Surrogate-model predictions

| compound | theory | remark | work of separation [J/m²] |
|---|---|---|---|
| Ag(111)/GaN(10$\bar{1}$0) | ML-estimated r2SCAN+rVV10 | this method failed its lab check | 1.4 |
| Pmc21 AlInN2(100) [wurtzite (11-20)] on R-3m NaYS2(10-14) | ML-estimated r2SCAN+rVV10 | - | 1.89 |
| P-3m1 Sc2C(0001) on P63/mmc WS2(0001) | ML-estimated r2SCAN+rVV10 | this method failed a lab check: work of separation | 2.6 |
| R-3c Ni3C(10-14) on P63/mmc Co(0001) | ML-estimated r2SCAN+rVV10 | - | 4.27 |
| F-43m AlP(110) on Immm CsO(011) | ML-estimated r2SCAN+rVV10 | - | 0.32 |
| SrSe(100) on top of Mg$_{3}$Sb$_{2}$(10$\bar{1}$1) | ML-estimated r2SCAN+rVV10 | - | 0.69 |
| Pm-3m SrTiO3(110) on Pnma SrSnO3(010) | ML-estimated r2SCAN+rVV10 | - | 1.34 |
| YPt$_{3}$(110) on top of Rb$_{2}$Se(110) | ML-estimated r2SCAN+rVV10 | this method failed a lab check: work of separation | 1.52 |
| Cu$_{3}$Sn(100) on top of MgAl$_{2}$O$_{4}$(111) | ML-estimated r2SCAN+rVV10 | this method failed a lab check: work of separation | 1.87 |
| Y$_{4}$C$_{5}$(010) on top of Nb(100) | ML-estimated r2SCAN+rVV10 | - | 3.77 |
| CoAl(100) on top of V$_{3}$B$_{2}$(201) | ML-estimated r2SCAN+rVV10 | - | 5.79 |
| CuInSe$_{2}$(101) on top of InSe(0001) [P6$_{3}$/mmc] | ML-estimated r2SCAN+rVV10 | - | 0.17 |
| LuPd(100) on top of Ca$_{3}$SnO(100) | ML-estimated r2SCAN+rVV10 | this method failed a lab check: work of separation | 1.33 |
| P63/mmc Hf(0001) on Fm-3m KF(100) | ML-estimated r2SCAN+rVV10 | this method failed a lab check: work of separation | 0.72 |
| Ru(0001) on YPO4(100) (zircon structure) | ML-estimated r2SCAN+rVV10 | this method failed a lab check: a work of adhesion's change between two substrates | 0.94 |
| Pt$_{2}$B(10$\bar{1}$0) on top of Co$_{2}$MnSi(111) | ML-estimated r2SCAN+rVV10 | - | 4.13 |
| fcc Co(110) on top of MoP(10$\bar{1}$0) | ML-estimated r2SCAN+rVV10 | - | 3.81 |
| Sc$_{3}$InN(110) on top of CuAu$_{3}$(110) | ML-estimated r2SCAN+rVV10 | - | 3.17 |
| NbAs(103) on top of KBr(100) | ML-estimated r2SCAN+rVV10 | this method failed a lab check: work of separation | 0.36 |
| Pt3Sn(111) on HfN(001) (rock salt structure) | ML-estimated r2SCAN+rVV10 | this method has passed no lab check, and failed one on pairs that react | 3.41 |
| Lu(10$\bar{1}$1) on top of ScB$_{2}$(10$\bar{1}$1) | ML-estimated r2SCAN+rVV10 | - | 2.83 |
| Pa-3 PdAs2(111) on F-43m InP(111)B | ML-estimated r2SCAN+rVV10 | this method failed a lab check: work of separation | 1.77 |
| NbGa$_{3}$(001) on top of Ba$_{3}$SiO$_{5}$(001) | ML-estimated r2SCAN+rVV10 | this method failed a lab check: work of separation | 1.08 |
| CaSe(100) on top of SrTe(100) | ML-estimated r2SCAN+rVV10 | - | 0.33 |